Output of a DFT surrogate for materials that may not exist (not simulated directly)

[ML-r2SCAN+rVV10] Ca7LaN6Br2 (space group Fm-3m): bulk modulus = 75 GPa
[ML-r2SCAN+rVV10] (Y2O3)0.333(ZnO)0.493(SiO2)0.093(HfO2)0.08 glass (remark: a learned potential made the glass): Young's modulus E = 105 GPa
[ML-HSE] NH4LiSeO4 (space group Pna2_1): estimated band gap E_g = 6.1 eV
[ML-r2SCAN+rVV10] GaTe (space group R-3m): mean κ_lat at room temperature with no phonon–isotope scattering (r2SCAN phonon BTE) = 10 W/(m·K)